Learned estimates of DFT results for materials that may not exist (not calculations):

| Crystal | Symmetry | Case | Theory | Remark | Result |
|---|---|---|---|---|---|
| tetragonal SrRbAs(001) surface | P4/nmm, tetragonal | from the bulk band edges | ML-r²SCAN+rVV10 | - | ionisation energy 2.31 eV |
| glassy P44Sb16Se40 | - | - | ML-r²SCAN with HSE06's shift | a learned potential made the glass; this method failed a lab check | estimated Tauc band gap 1.18 eV |
| amorphous As47Ge20Se33 | - | - | ML-r²SCAN+rVV10 | a learned potential made the glass | gravimetric density 4.60 g/cm^3 |
| triclinic Ru2PdBa4O9 | P1, triclinic | - | ML-HSE06 | - | estimated band gap E_g 1.98 eV |
| N-ended ditantalum nitride (0001) with a ruthenium aluminide (110) overlayer | - | - | ML-r²SCAN+rVV10 | this method failed a lab check | work of separation W_sep 2.88 J/m^2 |
| rhombohedral Hf2YKN4 | R-3m, rhombohedral | C replacing N (C_N) | ML-HSE06 | further charges may be stable | donor level (0/+) above E_v 0.40 eV |
| triclinic Zn3Mo2O11Te | P1, triclinic | - | ML-r²SCAN+U | without LO-TO splitting | highest Γ-point phonon frequency 968 cm⁻¹ |
| 2L-V2S | - | - | ML-r²SCAN+rVV10 | this method failed a lab check | ideal work of separation 0.518 J/m^2 |
| solid solution of indium in silver at a temperature of 450 K | - | - | ML-r²SCAN | - | GB segregation free energy -0.14 eV |
| AlFCl2 | C2/m | (31-2) surface | ML-r²SCAN+rVV10 | - | γ_surf 0.22 J/m^2 |
| β-Al0.5Ga1.5O3/β-In0.5Ga1.5O3 on β-Ga2O3(001) | - | - | an ML model of a dielectric-dependent hybrid + spin-orbit coupling | this method failed a lab check | valence-band offset (β-Al0.5Ga1.5O3 minus β-In0.5Ga1.5O3) -0.10 eV |
| hexagonal Fe6MoTa2(11-21) surface | P6_3mc, hexagonal | - | ML-r²SCAN | - | γ_surf 2.92 J/m^2 |
| Ia-3 indium oxide (100) deposited on P4_2/mnm tin dioxide (100), lattice match 2 | - | - | ML-r²SCAN+rVV10 with HSE06 band edges | - | valence-band offset (In2O3 minus SnO2) 0.84 eV |
| rhombohedral Pb3PrB3O9 | R-3, rhombohedral | - | ML-r²SCAN | - | K_0 41.6 GPa |
| GaSi6C3N5 | Pm | - | ML-HSE06 | - | estimated band gap E_g 4.40 eV |
| Bi3ScCr2O12 | C2/c | C on Bi's site | ML-HSE06 | further charges may be stable | acceptor level (-/0) above E_v 2.34 eV |
| orthorhombic NiFeY5La7 | Amm2, orthorhombic | - | ML-r²SCAN | - | rigidity modulus 17.2 GPa |
| glassy AlO0.586N0.61 | - | - | ML-r²SCAN+rVV10 | a learned potential made the glass | formation energy per atom (E_form) -2.20 eV atom⁻¹ |
| RbLiTe | P4/nmm | (112) surface | ML-r²SCAN | - | DFT-r2SCAN adsorption energy of atomic hydrogen 1.39 eV |
| tetragonal Al8Mn4La | I4/mmm, tetragonal | - | ML-r²SCAN | - | plasma frequency ω_p 2.55 eV |
| glassy 46SnO2-26PbO-23SiO2-5ZnO (mol%) | - | - | ML-r²SCAN+rVV10 | a learned potential made the glass | formation energy per atom (E_form) -2.01 eV atom⁻¹ |
| amorphous In67Ge23Zn10 oxide | - | - | ML-r²SCAN+rVV10 | a learned potential made the glass | modulus of elasticity in tension 99 GPa |
| monoclinic Ir2Ca3Si4 | C2/m, monoclinic | - | ML-r²SCAN | - | plasma frequency ω_p 3.32 eV |
| trigonal AlMn4Ti | P3m1, trigonal | - | ML-r²SCAN | - | rigidity modulus 77 GPa |